Surrogate-model predictions

When the first-neighbour pair formed by Si on the Ti sublattice and Mg on the Ti sublattice in rutile TiO2 in P42/mnm is calculated with surrogate HSE06 (remark: shallow levels aren't counted), the 0/-2 ionization level above the VBM is 0.56 eV.
We ran ML-estimated HSE06 on the Ge_O-Li_i pair in rutile GeO2 in P42/mnm (remark: shallow levels aren't counted) and found that its ε(+3/+1) above the valence band maximum is 1.71 eV.
When the Co_i defect and interstitial Y on neighbouring sites in bixbyite Y2O3 is calculated with ML-HSE06 (remark: shallow levels aren't counted), the location of ε(+4/+3) above the valence band edge is 3.54 eV.
When the complex formed by an interstitial vanadium atom and a substitutional tin impurity in Si (elemental silicon) is calculated with estimated HSE (remark: shallow levels aren't counted), the transition level above valence band (+2/+1) is 0.4 eV.
When a Si_Ga substitution paired with an extra, interstitial O atom in wurtzite GaN in P63mc is calculated with ML-estimated HSE06 (remark: shallow levels aren't counted), the (+1/-1) level measured from the valence band maximum is 2.28 eV.
We ran ML-predicted HSE06 on germanium on the silicon site paired with phosphorus replacing a silicon atom in β-Si3N4 (remark: shallow levels aren't counted) and found that its transition level above valence band (-3/-5) is 5.65 eV.
When a complex of Zn substituting for Al and Zr at an Al site in wurtzite AlN in P63mc is calculated with ML-HSE06 (remark: shallow levels aren't counted), the 0/-1 level relative to the VBM is 5.08 eV.
We ran ML-estimated HSE06 on a nearest-neighbor pair of a V_O vacancy and Al replacing a Ce atom in ceria (CeO2) in Fm-3m (remark: shallow levels aren't counted) and found that its transition level above valence band (+2/+1) is 0.79 eV.
When the 1NN complex of substitutional P on the C site with F substituting for C in C in Fd-3m is calculated with ML-HSE06 (remark: shallow levels aren't counted), the 0/-1 thermodynamic level (from VBM) is 2.9 eV.
We ran ML-predicted HSE06 on a complex of a Be_Hf substitution and an indium atom occupying a hafnium site in monoclinic HfO2 in P21/c (remark: shallow levels aren't counted) and found that its thermodynamic +2/+1 level above the valence band is 0.26 eV.
When B on the C sublattice and F substituting for Si on neighbouring sites in 4H-SiC is calculated with estimated HSE06 (remark: shallow levels aren't counted), the position of the 0/-1 level above the VBM is 2.56 eV.
When a complex of an As_Ga substitution and substitutional hafnium on the gallium sublattice in zinc-blende GaAs is calculated with surrogate HSE06 (remark: shallow levels aren't counted), the +3/+2 charge-state transition energy above the VBM is 0.14 eV.
We ran estimated HSE06 on an iron atom at an interstitial site beside substitutional selenium on the oxygen sublattice in alpha-Al2O3 (remark: shallow levels aren't counted) and found that its +4/+3 charge-state transition energy above the VBM is 0.74 eV.
When the nearest-neighbour configuration of a single Zr atom replacing Si and Y on the Si sublattice in low quartz (SiO2) is calculated with ML-HSE06 (remark: shallow levels aren't counted), the position of the 0/-1 level above the VBM is 2.43 eV.
When the S_O-H_i pair in bixbyite In2O3 is calculated with surrogate HSE06 (remark: shallow levels aren't counted), the (+7/+5) level measured from the valence band maximum is 0.38 eV.
We ran ML-estimated HSE06 on an empty O lattice site paired with an interstitial Mn atom at nearest-neighbour distance in baddeleyite (ZrO2) (remark: shallow levels aren't counted) and found that its (+3/+2) level measured from the valence band maximum is 2.94 eV.
We ran ML-estimated HSE06 on a Fe_Mg substitution next to Sn replacing a Mg atom in rock-salt MgO (remark: shallow levels aren't counted) and found that its thermodynamic charge transition level (-1/-2) from the valence band is 6.34 eV.
We ran surrogate HSE06 on the nearest-neighbour configuration of one Ti atom in place of a host Ca atom and a vacancy on the Ca sublattice in fluorite CaF2 (remark: shallow levels aren't counted) and found that its transition level above valence band (-1/-2) is 7.19 eV.
When the Ag_Mo-Ta_Mo pair in 2H-MoS2 is calculated with ML-HSE06 (remark: shallow levels aren't counted), the (-2/-3) level measured from the valence band maximum is 1.3 eV.
When Y on In's site next to interstitial O in InGaZnO4 in P2/m (an ordered alloy) is calculated with estimated HSE06 (remark: shallow levels aren't counted), the location of ε(+1/0) above the valence band edge is 0.77 eV.
We ran ML-HSE06 on the nearest-neighbour pair of substitutional N on the O site and La occupying one Hf site in HfSiO4 in I41/amd (remark: shallow levels aren't counted) and found that its E(+4/+3) − E_VBM is 1.18 eV.
When a complex of a C_Te substitution and a Co interstitial in cubic ZnTe is calculated with ML-predicted HSE06 (remark: shallow levels aren't counted), the position of the +1/-1 level above the VBM is 0.11 eV.
When Mn on Cu's site next to Sn on Cu's site in Cu2O in Pn-3m is calculated with ML-predicted HSE06 (remark: shallow levels aren't counted), the position of the +2/+1 level above the VBM is 0.8 eV.
When a nearest-neighbor pair of substitutional Si on the O sublattice and Ge substituting for Ga in β-Ga2O3 is calculated with ML-estimated HSE06 (remark: shallow levels aren't counted), the thermodynamic +1/0 level above the valence band is 3.01 eV.